Output of a DFT surrogate for possibly hypothetical materials (not calculations).

| compound | space group | system | theory | remark | result |
|---|---|---|---|---|---|
| amorphous S75Na19Al6 oxide | - | - | ML-r²SCAN+rVV10 | a learned potential made the glass | formation energy -1.92 eV/atom |
| tetragonal inverse spinel magnesium orthostannate | - | - | ML-r²SCAN+rVV10 | - | shear modulus 74 GPa |
| Mo2S3/Si (110) interface | - | - | ML-r²SCAN with HSE06 band edges | this method failed a lab check | electron barrier 0.34 eV |
| ZrIr2In(112) slab | No. 123 | - | ML-r2SCAN | - | surface energy 1.56 J/m² |
| SnTe2O6 | No. 12 | - | ML-r²SCAN+U and HSE06 | - | static permittivity 15.9 |
| amorphous Ge24Ga9Si54Se13 | - | - | ML-r²SCAN with HSE06's shift | a learned potential made the glass; this method failed a lab check | predicted Tauc gap 1.04 eV |
| KCu6P2 | No. 123 | - | ML-r2SCAN | - | shear modulus 26.9 GPa |
| Al-Te-Nb-O glass (cation ratio Al:Te:Nb = 47:40:13) | - | - | ML-r²SCAN+rVV10 | a learned potential made the glass | formation energy -2.27 eV/atom |
| SiGe (62.5% Ge)/Si0.65625Ge0.28125Sn0.0625 heterojunction on a (001) Si substrate | - | - | ML-HSE06 with spin–orbit coupling | this method failed a lab check | hole barrier from the first layer into the second 0.14 eV |
| Al2C2N3H2Br2 | No. 15 | - | ML-r2SCAN | without LO-TO splitting | top optical phonon 3355 cm⁻¹ |
| amorphous Al59As41 oxide | - | - | ML-r²SCAN+rVV10 | a learned potential made the glass | Young's modulus 103 GPa |
| Si-Li-Al-O glass (cation ratio Si:Li:Al = 74:16:10) | - | - | ML-r²SCAN+rVV10 | a learned potential made the glass | Young's modulus 69 GPa |
| Ni2OTe | No. 59 | - | ML-HSE06 | - | predicted band gap 0.00 eV |
| Cs2Sn2I4BrCl | No. 36 | - | ML-r²SCAN+rVV10 | - | hole mass 0.151 m_e |
| Mn11Ta4O21 | P-3c1 | - | ML-r²SCAN+U | - | predicted band gap 2.77 eV |
| AgMg2InSe4 | No. 8 | tantalum on the magnesium site (Ta_Mg) | ML-r²SCAN+rVV10 with HSE06 band edges | further charges may be stable | transition level above valence band (+1/0) 1.02 eV |